Surrogate-model predictions

Task: estimate the surrogate HSE06 result for a complex of Lu in place of one Hf atom and substitutional Zr on the Hf sublattice in polar orthorhombic HfO2.
Answer: binding energy (positive if they attract) (Lu_Hf(0) + Zr_Hf(0) → Lu_Hf–Zr_Hf(0)) -0.01 eV